Output of a DFT surrogate for possibly hypothetical materials (not calculations):

With ML-r²SCAN+rVV10 with HSE06 band edges, we obtain for a Ni(111) coating on Ta₂O₅(110) (B-type pentoxide structure) an n-type Schottky barrier of 1.87 eV. With ML-HSE, we obtain for Ca₇La₇Ag₇Te₇PbSe₁₅ in Cc, No. 9 an estimated energy gap of 2.04 eV.